1. NaTlTiF<sub>6</sub> [P312]: ML-r²SCAN+rVV10 cohesion energy 4.7 eV per atom
2. Al<sub>3</sub>CoSi<sub>3</sub>Ru<sub>9</sub> [Amm2]: ML-r²SCAN cohesion energy 5.8 eV per atom
3. Pt<sub>2</sub>MgAu [C2/m]: ML-r²SCAN cohesion energy 4.6 eV per atom
4. NaKMgH<sub>4</sub> [Cmcm]: ML-r²SCAN cohesion energy 2.2 eV per atom
5. HgSbI [Cmcm]: ML-r²SCAN+rVV10 cohesion energy 1.9 eV per atom
6. Sr3CaZn3Po7 [Amm2]: ML-r²SCAN+rVV10 cohesion energy 3.1 eV per atom
7. EuTaSiGeAu [I4/mmm]: ML-r²SCAN cohesion energy 5.0 eV per atom
8. YCu6Te2 [I4/mmm]: ML-r²SCAN cohesion energy 3.8 eV per atom
9. Ti<sub>3</sub>AlB<sub>8</sub> [P6/mmm]: ML-r²SCAN cohesion energy 6.4 eV per atom
10. Pd<sub>2</sub>CuAlAu<sub>4</sub> [P4/mmm]: ML-r²SCAN cohesion energy 4.0 eV per atom
11. Ag<sub>2</sub>Si<sub>2</sub>O<sub>5</sub> [Pbcn]: ML-r²SCAN cohesion energy 5.2 eV per atom
12. ScMgSi [P4/nmm]: ML-r²SCAN cohesion energy 4.0 eV per atom
13. Ba2AgNiN2 [Pmmm]: ML-r²SCAN cohesion energy 4.0 eV per atom
14. Al<sub>4</sub>MnFeW<sub>2</sub>O<sub>12</sub> [P1]: ML-r²SCAN cohesion energy 6.2 eV per atom
15. Ba<sub>2</sub>Ag<sub>2</sub>S<sub>3</sub> [C2/m]: ML-r²SCAN+rVV10 cohesion energy 4.3 eV per atom
16. Sc4SiSe2S [C2/m]: ML-r²SCAN+rVV10 cohesion energy 5.5 eV per atom